Estimates, from a fitted model

# ML-estimated band gap [electron-volts]; ML-estimated melting point [kelvin]; ML-estimated ε_0; ML-estimated coefficient of thermal conductivity [W/(cm K)]
Cd$_{3}$Se$_{2}$MoO$_{10}$: 3.97, 1064, 11.4, 0.0121
Rb$_{4}$CuBr$_{6}$: 2.03, 728, 5.6, 0.0068
Na$_{0.97}$Li$_{0.03}$YbS$_{2}$: 2.66, 1647, 12.0, 0.0246
Sr$_{3}$BAsO$_{3}$: 2.67, 1819, 11.3, 0.0254
Hf$_{6}$Ti$_{2}$CdP$_{2}$O$_{22}$: 3.71, 1907, 19.0, 0.0233
I$\bar{4}$2m BaLi$_{1.8}$Ag$_{0.2}$GeS$_{4}$: 3.25, 1231, 9.9, 0.0145
Cu$_{2}$HgSn$_{0.48}$Ge$_{0.52}$Te$_{3}$Se: 0.47, 897, 17.6, 0.0093
Li$_{5}$InS$_{3}$Cl$_{2}$: 3.76, 1092, 9.5, 0.0171
P21/m Sr5Bi6Se14: 0.69, 1268, 66, 0.0076
Bi$_{2}$Se$_{0.97}$S$_{2.03}$: 0.57, 988, 79, 0.0100
GaAs$_{0.54}$P$_{0.46}$: 1.97, 1463, 12.1, 0.196
AgC$_{4}$SeO$_{3}$F$_{9}$: 3.28, 360, 4.00, 0.0099
Rb4Li12Ge4S15: 3.53, 1081, 7.9, 0.0139
Pnma Sb$_{2}$Se$_{1.95}$S$_{1.05}$: 1.27, 839, 92, 0.0097
LiIn5Se8: 1.73, 1169, 11.5, 0.0207
Ba$_{3}$In$_{2}$(AsO$_{4}$)$_{4}$: 3.55, 1544, 10.5, 0.0214
Co0.7Ni0.3TiO3: 2.20, 1751, 20.5, 0.0310
SnS$_{0.74}$Se$_{0.26}$: 1.02, 1057, 30.5, 0.0109
AuIn5Te7.2Sn0.8: 0.68, 907, 22.7, 0.0071
Ba2.91Cd0.09Dy2P4S16: 3.28, 1276, 10.3, 0.0091
ZnZr2(SN)2: 1.98, 1905, 19.3, 0.050
Sr$_{0.08}$Ir$_{0.92}$S$_{2}$: 1.01, 1664, 16.5, 0.099
Sn$_{0.13}$SPb$_{0.87}$: 0.60, 1155, 198, 0.0089
CoSe3Tm: 0.48, 1384, 18.4, 0.0165
Ba$_{2}$SrSe$_{0.8}$S$_{0.2}$O$_{6}$: 4.00, 1811, 13.7, 0.0137
Pnma RbLaCuTe$_{3}$: 1.18, 1205, 12.6, 0.0081
CaSm$_{2}$O$_{4}$: 5.16, 2355, 22.3, 0.0225
CuGa$_{0.7}$In$_{0.3}$Te$_{2}$: 1.19, 1055, 12.1, 0.0345
Ti$_{2}$Cd$_{2}$S$_{5}$: 1.01, 1440, 22.0, 0.0147
Zn$_{0.98}$Mg$_{0.02}$Bi$_{2}$O$_{6}$: 1.67, 1244, 16.5, 0.082
Tl$_{2}$MgGeSe$_{4}$: 1.52, 1002, 22.8, 0.0050
FeGa$_{2.8}$Al$_{0.2}$: 0.40, 1028, 35.0, 0.051